# Output of a DFT surrogate for known or invented materials

| formula | functional | remark | hole barrier from the film into the substrate [eV] |
|---|---|---|---|
| cubic BeS (110)/cubic GaSb (100) | ML-r2SCAN+rVV10 with HSE06 band edges | - | -2.76 |
| rhombohedral LaAlO$_{3}$ (01-12)/antiperovskite K$_{3}$OI (100) | ML-r2SCAN+rVV10 with HSE06 band edges | - | -0.54 |
| Fdd2 Ag2O3(010) on Cmc21 K2S3(110) | ML-r2SCAN+rVV10 with HSE06 band edges | - | -0.95 |
| tetragonal CuGaS$_{2}$ (110)/trigonal GeO$_{2}$ (10-11) | ML-r2SCAN+rVV10 with HSE06 band edges | - | 3.18 |
| tetragonal PrOBr (001)/tetragonal Sr$_{4}$P$_{2}$O (001) | ML-r2SCAN+rVV10 with HSE06 band edges | 4f levels left out | -3.86 |
| Pn-3m SiC2N4(100) on P2/c ScTaO4(110) | ML-r2SCAN+rVV10 with HSE06 band edges | - | 1.05 |
| tetragonal PbTiO$_{3}$ (210)/trigonal ZrS$_{2}$ (0001) | ML-r2SCAN+rVV10 with HSE06 band edges | - | 0.91 |
| PbFCl-type LaSF (001)/hexagonal CdSe (10-10), coincidence cell 2 | ML-r2SCAN+rVV10 with HSE06 band edges | - | -1.11 |
| hexagonal Al$_{5}$C$_{3}$N (0001)/rock-salt MgO (100) | ML-r2SCAN+rVV10 with HSE06 band edges | - | 2.50 |
| cubic InAs (110)/cubic ScNiSb (110) | ML-r2SCAN+rVV10 with HSE06 band edges | - | -0.86 |
| orthorhombic perovskite NaMgF$_{3}$ (001)/cubic LuNiSb (110) | ML-r2SCAN+rVV10 with HSE06 band edges | - | -7.21 |
| monoclinic SrSiO$_{3}$ (10-1)/tetragonal BaZrN$_{2}$ (001) | ML-r2SCAN+rVV10 with HSE06 band edges | - | -4.46 |